Ti2VC3 (space group C2/m, monoclinic) by ML-r²SCAN => Poisson ratio 0.198
Bi3Mg3Pt2Ir (space group P-62m, hexagonal) by ML-r²SCAN => Poisson ratio 0.385
Ba2Si6Sb5Te (space group C2, monoclinic) by ML-r2SCAN+rVV10 => Poisson ratio 0.284
MgSbF7 (space group P2_1/m, monoclinic) by ML-r²SCAN => Poisson ratio 0.219
TiAuZn (space group Pnma) by ML-r²SCAN => Poisson ratio 0.350
Rb6CuPd3F14 (space group P4_222, tetragonal) by ML-r²SCAN => Poisson ratio 0.326
CsZn(SCN)3 (space group P2_1/c, monoclinic) by ML-r²SCAN => Poisson ratio 0.276
Ca3HfNb3N8 (space group R-3m, rhombohedral) by ML-r²SCAN => Poisson ratio 0.211
primitive tetragonal YRh4B4 by ML-r²SCAN => Poisson ratio 0.319
Ba2Sr6Ca (space group C2/m, monoclinic) by ML-r²SCAN => Poisson ratio 0.267
Tb3O7 (space group I4/mmm, tetragonal) by ML-r2SCAN+U => Poisson ratio 0.337
CeNiSn (space group P2_1, monoclinic) by ML-r²SCAN => Poisson ratio 0.304
ZnIrP (space group F-43m) by ML-r²SCAN => Poisson ratio 0.414
Y5HfZn6 (space group Immm, orthorhombic) by ML-r²SCAN => Poisson ratio 0.267
La15Ge6B6Ir9Pb8 (space group P-6m2, hexagonal) by ML-r²SCAN => Poisson ratio 0.312
Ba2CaTaO6 (space group Fm-3m, cubic) by ML-r²SCAN => Poisson ratio 0.283
ScCr3C (space group Pm-3m, cubic) by ML-r²SCAN => Poisson ratio 0.190
Y4TiSb5 (space group Pmma, orthorhombic) by ML-r2SCAN+rVV10 => Poisson ratio 0.250
TaSc9Al2 (space group P4/mmm, tetragonal) by ML-r²SCAN => Poisson ratio 0.260
K3Mo2O6F3 (space group P6_3/mmc, hexagonal) by ML-r²SCAN => Poisson ratio 0.303
BiGa3O6 (space group C2/m, monoclinic) by ML-r²SCAN => Poisson ratio 0.321
Cu2BaGeSe4 (space group I-42m, tetragonal) by ML-r²SCAN => Poisson ratio 0.313
NaY5Br3O5 (space group R3m, rhombohedral) by ML-r2SCAN+rVV10 => Poisson ratio 0.279
ZrRhZn4 (space group Pmma, orthorhombic) by ML-r²SCAN => Poisson ratio 0.338